Properties predicted by machine learning for real and hypothetical materials (not first-principles results).

ML-HSE06 predicts that C₁₁H₈BrN₃O₃ (No. 4) has an estimated electronic band gap of 3.10 eV.
ML-r²SCAN predicts that Ca–Fe–Ti metallic glass (45 at.% Ca, 29 at.% Fe and 26 at.% Ti) (remark: a learned potential made the glass; the modulus is about 15% above a fully relaxed glass's) has an elastic modulus (E) of 30.7 GPa.